Approximate values from a learned model (not calculations)

[ML-HSE06] AsGaO4 (P3121), Ge_As center (remark: further charges may be stable): transition level above valence band (0/-1) = 1.70 eV
[ML-r2SCAN+rVV10 with HSE06 band edges] AgCdInSe3 (C2221), In vacancy (remark: further charges may be stable): transition level above valence band (0/-1) = 0.42 eV